Crystal; Symmetry; System; Theory; Ionization energy [eV]
(011̄) Ra(PF₆)F surface; P1̄; from the bulk band edges; ML-HSE; 9.9
(201̄) La₂Ta₄Zn₃O₁₆ surface; C2/c; from the bulk band edges; ML-HSE; 7.8